## In3Al6Sr3Te3As7 in P-1
ML-TASK results
estimated band gap Eg: 1.5 eV

## CdLaCsO3 in P2_1/m
ML-r²SCAN+rVV10 results
conduction-band effective mass: 0.5 m_0

## amorphous As36Zr39Se25
ML-r²SCAN+rVV10 results
remark: a learned potential made the glass
elastic modulus: 69 GPa

## interface of InAsP (P fraction 0.75) with In0.75Al0.25As0.125P0.875 (substrate: InP(001))
ML-HSE06 + SOC results
remark: this method failed a lab check
ΔEc (In0.75Al0.25As0.125P0.875 relative to InAs0.25P0.75): 0.4 eV

## CdBa2TeO6 in P-3m1
ML-DFT-r2SCAN results
electronic part of the relative permittivity at the r²SCAN level: 4.0

## Lu deposited on c-BN (110)
ML-DFT-r2SCAN results
γ_int: 0.7 J/m²

## Sr6Ag5Ga in Immm, (110) surface
ML-DFT-r2SCAN results
surface energy per unit area: 0.6 J/m²

## Na2ScTiSb3O12 in Cc
ML-DFT-r2SCAN results
K0: 136 GPa

## (Ce,Pm)Ox-inserted amorphous SiO2/HfO2 (inserted cations: 75% Ce, 25% Pm)
ML-DFT-r2SCAN results
remark: a learned potential made the glass; this method failed a lab check; the HfO2 is largely crystalline
ΔVT: -0.49 V

## Ti5Ru6Zn in Immm
ML-DFT-r2SCAN results
plasma energy ħω_p: 4.1 eV

## CaBe2ZnCd2O6 in C2/m, (40-3) surface
ML-r²SCAN+U results
ionization energy: 5.3 eV

## RhPt2PdSc4Ba7 in Pnma
ML-DFT-r2SCAN results
K0: 21 GPa

## tetragonal ZrH2 (101)/orthorhombic Ta3N5 (001) stack
ML-r²SCAN+rVV10 results
remark: this method failed a lab check
ideal work of separation (W_sep): 2.1 J/m²

## Ba3Ga5CuSe13 in R3, Se on Cu's site, in the growth that favours it most
ML-r²SCAN with HSE06 band edges results
remark: further charges may be stable
formation energy with the Fermi level at midgap: 0.9 eV

## rutile-structured SnO2 (101) covered by Au (111)
ML-r²SCAN+rVV10 with HSE06 band edges results
n-SBH: 0.1 eV

## Nb2CaKO6 in Cmmm
ML-r²SCAN+rVV10 results
formation enthalpy: -3.0 eV per atom